This document contains no calculations or measurements, only machine-learned estimates of what each named method would give. Some random noise has been added.

For the (Co_In + Hfᵢ) complex in zinc-blende InP (F4̄3m), ML-predicted HSE06 gives the pairing energy (> 0 is attractive) for neutral defects as 2.1 eV.
Modelling interstitial Nb next to interstitial Sc in zinc-blende AlAs (F-43m) with ML-predicted HSE06, one finds that the Eb (> 0 is attractive) for neutral pair from neutral constituents is 1.0 eV.
With ML-predicted HSE06, the association energy for neutral pair from neutral constituents (energy released on pairing) for the complex formed by a fluorine interstitial and a cobalt interstitial in B1 magnesia is about 5.3 eV.
When a complex of Sb on the Zn site and Sb on the O site (Sb_Zn–Sb_O) in wurtzite zinc(II) oxide (P63mc) is treated with ML-predicted HSE06, the Eb (neutral defects, positive if bound) is about 1.9 eV.
For a system consisting of the nearest-neighbour pair of substitutional Ge on the W site and the W monovacancy in 1L-WS2, the ML-predicted HSE06 pair stabilization energy (energy saved by combining two neutral defects into a neutral complex) is 0.5 eV.
In this work, the E_bind (neutral pair from neutral constituents, energy released on pairing) for a pair made of fluorine replacing oxygen and nitrogen at an interstitial site in anatase (TiO2) at the ML-predicted HSE06 level is 2.15 eV.
ML-predicted HSE06 binding energy (positive if they attract) (between neutral defects) for interstitial H next to interstitial Na in wurtzite BeO (P63mc): about 1.54 eV.
As for Sb on O's site next to interstitial Hf in β-Ga2O3 (C2/m), the E_bind (positive = bound) for neutral defects with ML-predicted HSE06 comes out at 1.6 eV.
Note that the ML-predicted HSE06 association energy (neutral pair from neutral constituents, energy released on pairing) for a Mg dopant on a Ga site neighboring a Si dopant on a Ga site in zinc-blende GaP (F-43m, no. 216) is 2.1 eV.
With ML-predicted HSE06, the binding energy of the complex (> 0 is attractive) for neutral pair from neutral constituents for sodium at the cerium position neighboring a missing oxygen atom (Na(Ce)–V(O)) in fluorite cerium dioxide is 3.8 eV.
In the case of Sb substituting for Ga neighboring a C interstitial defect in GaN, the binding energy (positive if they attract) (between neutral defects) from ML-predicted HSE06 is 1.59 eV.
Q: What is the ML-predicted HSE06 binding energy (positive if they attract) (between neutral defects) for an interstitial O atom adjacent to Ta replacing Ga in gallium antimonide-I? A: 2.7 eV.
